Approximate values: calculated results with some random noise added.

Going by approximate r²SCAN, the segregation energy (from the interior of In0.5Al0.5As) for Bi_As or Bi_P at the In0.5Al0.5As/InP(001) interface (0.72×10¹⁴ per cm²) should be -0.20 eV.
Within approximate HSE06, the segregation energy (from the interior of Si0.75Ge0.25) for carbon occupying germanium or silicon sites at the interface of silicon grown on (001)-oriented Si0.75Ge0.25 (1.66×10¹⁴ per cm²) (remark: the alloy is an ordered stand-in) comes to about -0.06 eV.
For C incorporated on Ge or Si sites at the boundary between the Ge layer and the underlying Si(111) (1.95×10¹⁴ per cm²), approximate HSE06 gives the segregation energy (from the interior of Si) as -0.07 eV.
According to approximate r²SCAN, the segregation energy (from the interior of Ge) for In incorporated on Ge or Si sites at the boundary between the Ge layer and the underlying Si(110) (0.8×10¹⁴ per cm²) equals 0.0 eV.
In the case of substitutional C on Ge or Si sites at the Si0.75Ge0.25/Si(001) interface (0.42×10¹⁴ per cm²) (remark: the alloy is an ordered stand-in), the segregation energy (from the interior of Si) from approximate r²SCAN is 0.0 eV.
